{"formula": "Sr2Ca4Mg3Ag4Ir2", "sg": "Immm", "xc": "ML-DFT (r2SCAN)", "remark": "probably metallic, and in good metals electrons carry most of the heat", "κph,min [W/m-K]": 0.478}